Estimated by a model fitted to DFT

w-AlN, Coᵢ–V(Al) by estimated HSE06 hybrid DFT => binding energy (positive if they attract) (v_Al(-1) + Co_i(+1) → v_Al–Co_i(0)) 4.31 eV
α-Al₂O₃, Se(O)–Ge(Al) by ML-HSE06 hybrid DFT => binding energy (positive if they attract) (Fermi level at mid-gap) 0.5 eV
ordered Hf₀.₅Zr₀.₅O₂ [Pc, #7], Na(Hf)–N(O), atomically ordered alloy by ML-estimated HSE06 hybrid DFT => binding energy (positive if they attract) (between neutral defects) 3.82 eV
zircon-type HfSiO₄, Fᵢ–W(Si) by surrogate HSE06 hybrid DFT => binding energy (positive if they attract) (W_Si(+1) + F_i(-1) → W_Si–F_i(0)) 1.01 eV
alpha-GaN, Hf(Ga)–Be(Ga) by ML-estimated HSE06 hybrid DFT => binding energy (positive if they attract) (Be_Ga(-1) + Hf_Ga(+1) → Be_Ga–Hf_Ga(0)) 0.59 eV
C-type Y₂O₃, Feᵢ–Zr(Y) by ML-estimated HSE06 hybrid DFT => binding energy (positive if they attract) (Zr_Y(+1) + Fe_i(+2) → Zr_Y–Fe_i(+3)) -0.3 eV
Si₂N₂O [Cmc2₁, #36], Mnᵢ–Si(O) by estimated HSE06 hybrid DFT => binding energy (positive if they attract) (Si_O(-1) + Mn_i(0) → Si_O–Mn_i(-1)) 2.78 eV
diamond (C), Mg(C)–H(C) by estimated HSE06 hybrid DFT => binding energy (positive if they attract) (H_C(-1) + Mg_C(-2) → H_C–Mg_C(-3)) 2.06 eV
2H-WSe₂, Naᵢ–Sc(W) by ML-HSE06 hybrid DFT => binding energy (positive if they attract) (between neutral defects) 1.81 eV
zinc-blende GaSb [F4̄3m, #216], Zn(Ga)–Lu(Ga) by ML-predicted HSE06 hybrid DFT => binding energy (positive if they attract) (Fermi level at the conduction band's bottom) 0.01 eV
cuprite (Cu₂O), Te(O)–Mg(Cu) by ML-estimated HSE06 hybrid DFT => binding energy (positive if they attract) (between neutral defects) 0.31 eV
monoclinic HfO2 [P21/c], Ca on Hf's site next to interstitial C by surrogate HSE06 hybrid DFT => binding energy (positive if they attract) (Ca_Hf(-2) + C_i(-2) → Ca_Hf–C_i(-4)) -0.54 eV
alpha-quartz GeO2 [P3121], Te on O's site next to a vacancy of Ge by ML-HSE06 hybrid DFT => binding energy (positive if they attract) (Te_O(0) + v_Ge(-2) → Te_O–v_Ge(-2)) 4.45 eV
CaF₂ [Fm3̄m, #225], Ti(Ca)–Sn(Ca) by ML-estimated HSE06 hybrid DFT => binding energy (positive if they attract) (Sn_Ca(+2) + Ti_Ca(+1) → Sn_Ca–Ti_Ca(+3)) -0.28 eV
α-quartz SiO₂ [P3₂21, #154], Se(O)–As(Si) by ML-predicted HSE06 hybrid DFT => binding energy (positive if they attract) (As_Si(+1) + Se_O(0) → As_Si–Se_O(+1)) 1.01 eV
zircon-type ZrSiO₄, Zn(Zr)–Mg(Zr) by surrogate HSE06 hybrid DFT => binding energy (positive if they attract) (between neutral defects) 0.89 eV
zinc-blende ZnTe, V(Zn)–Hf(Zn) by surrogate HSE06 hybrid DFT => binding energy (positive if they attract) (Fermi level at the valence band's top) 0.59 eV
tetragonal SrTiO3 [I4/mcm], Sc on Sr's site next to interstitial N by ML-estimated HSE06 hybrid DFT => binding energy (positive if they attract) (Sc_Sr(+1) + N_i(+1) → Sc_Sr–N_i(+2)) 0.43 eV
B4 ZnO, V(O)–Re(Zn) by ML-estimated HSE06 hybrid DFT => binding energy (positive if they attract) (Re_Zn(+1) + v_O(0) → Re_Zn–v_O(+1)) 0.19 eV
zinc-blende GaAs [F-43m], I on As's site next to Se on As's site by ML-estimated HSE06 hybrid DFT => binding energy (positive if they attract) (I_As(+2) + Se_As(+1) → I_As–Se_As(+3)) -0.54 eV
2H-MoS₂ [P6₃/mmc, #194], Coᵢ–Y(Mo) by estimated HSE06 hybrid DFT => binding energy (positive if they attract) (Y_Mo(-2) + Co_i(+1) → Y_Mo–Co_i(-1)) 1.04 eV
diamond cubic Si, Siᵢ–Hᵢ by ML-predicted HSE06 hybrid DFT => binding energy (positive if they attract) (H_i(+1) + Si_i(0) → H_i–Si_i(+1)) 2.53 eV
bixbyite In₂O₃, Re(In)–C(In) by ML-estimated HSE06 hybrid DFT => binding energy (positive if they attract) (C_In(+1) + Re_In(+1) + e⁻ → C_In–Re_In(+1)) 0.85 eV
rutile TiO₂, Zr(Ti)–Hf(Ti) by ML-predicted HSE06 hybrid DFT => binding energy (positive if they attract) (Hf_Ti(0) + Zr_Ti(0) → Hf_Ti–Zr_Ti(0)) -0.09 eV